The numbers that follow are not calculations or measurements: all are machine-learned estimates of what the specified method would give. Some random noise has been added.

We report the ML-predicted HSE06 neutral complex binding energy for one Re atom in place of a host Zn atom and a single As atom replacing Zn in adjacent positions in the ZnTe lattice as 0.83 eV.
Next is a film of Sb(0001) on Si-ended W5Si3-type W5Si3(110) with 2.25 ML of O at the interface (remark: not checked against measurements), where ML-predicted r2SCAN puts the work of separation after relaxation at 0.0 J/m2.
The short answer is that the ML-predicted r2SCAN dopant segregation energy for the Cl_i defect at the interface of Pb on Si(111) (remark: an idealized interface) is -4.4 eV.
For a system consisting of the Os(0001)/B-ended TiB2(0001) (aluminium diboride structure) stack with F impurities at 5.4e14 cm⁻² between the layers (remark: this method has passed no lab check, and failed one on pairs that react), the ML-predicted r2SCAN+rVV10 work of separation (relaxed separated slabs minus the joined interface, per unit area, with the impurity on its preferred side) is 0.8 J/m2.
For one H atom in place of a host Sb atom immediately neighbouring the P_Ga substitutional defect in GaSb, we find the ML-predicted HSE06 pair binding energy (neutral charge states, negative if unbound) to be 1.91 eV.
For a single Mg atom replacing Si at the interface of ScGe on Si(001) (remark: an idealized interface), the dopant segregation energy (best interface site relative to the semiconductor interior, negative if the interface is preferred) at the ML-predicted r2SCAN level of theory is about -2.0 eV.
For the segregation energy per atom (most stable interface position minus a position inside the semiconductor) of an extra Na atom between lattice sites at the junction of YGe and SiGe(001) (remark: an idealized interface), ML-predicted r2SCAN yields about -0.85 eV.
Checked the ML-predicted r2SCAN+rVV10 film-substrate work of separation (including relaxation, with the impurity remaining on the surface where it is more stable) for Co(0001) bonded to Al-ended V2AlC(0001) (211 MAX structure) with 6.0 atoms of C per square nanometre in between (remark: this method has passed no lab check, and failed one on pairs that react) and got 3.41 J/m2.
